Estimated by a model fitted to DFT

Crystal  Theory  Remark  Work of separation [J/m²]
Ti(0001) on PbWO4(001) (scheelite structure)  surrogate r²SCAN+rVV10  this method failed a lab check: a work of adhesion's change between two substrates  3.11
Pm-3m HfRu(110) on Fd-3m TiW(111) [bcc (111)]  surrogate r²SCAN+rVV10  -  4.03
Pt₅Se₄ (001) [P2₁/c]/BP (110) [F4̄3m]  surrogate r²SCAN+rVV10  this method failed a lab check: work of separation  1.76
Ti₃B₄ (001) [Immm]/Hf₃Si₂ (100) [P4/mbm]  surrogate r²SCAN+rVV10  -  3.6
BaMoO₃ (110) [Pm3̄m]/Ir (100) [Fm3̄m]  surrogate r²SCAN+rVV10  -  2.33
Ti₃AlN (100) [Pm3̄m]/NiSi (001) [Pnma]  surrogate r²SCAN+rVV10  -  3.39
PrMg (100) [Pm3̄m]/TiSb₂ (101) [I4/mcm]  surrogate r²SCAN+rVV10  -  2.35
Pm-3m RuAl(100) on Pm-3m YbHg(111)  surrogate r²SCAN+rVV10  -  3.1
Ag (100) [Fm3̄m]/GeAsSe (001) [Pnna]  surrogate r²SCAN+rVV10  this method failed a lab check: work of separation  0.7
film of CuAu (101) on rock salt-type SrO (001)  surrogate r²SCAN+rVV10  this method failed a lab check: a work of adhesion's change between two substrates  0.9
Zr₉S₂ (001) [I4₁/amd]/BaNiF₆ (101̄0) [R3̄m]  surrogate r²SCAN+rVV10  this method failed a lab check: work of separation  5.87
Mo₂GaC (101̄0) [P6₃/mmc]/AuSn₄ (001) [Ccce]  surrogate r²SCAN+rVV10  -  1.44
Pm-3m SrZrO3(100) on I4/mmm BaO2(001)  surrogate r²SCAN+rVV10  -  0.8
I41/amd ScPO4(110) on I41/amd HfSiO4(110)  surrogate r²SCAN+rVV10  -  1.45
AlNbO₄ (001) [C2/m]/Li₃N (112̄0) [P6/mmm]  surrogate r²SCAN+rVV10  -  1.96
Ba₃SnO (100) [Pm3̄m]/Y₃TaO₇ (010) [C222₁]  surrogate r²SCAN+rVV10  this method failed a lab check: work of separation  1.36